A fitted model's guesses for materials that may not exist (not calculations):

cuspidine (Ca4Si2O7F2), S substituting for F (S_F), at the chemical potential limit most favorable to the defect
functional: ML-r2SCAN with HSE06 band edges
remark: further charges may be stable
defect formation energy at mid-gap: 2.02 eV

InGaP (In fraction 0.25)/GaP interface on In0.125Al0.875As(001)
functional: ML-HSE06+SOC
remark: this method failed a lab check
CBO (GaP − In0.25Ga0.75P): -0.22 eV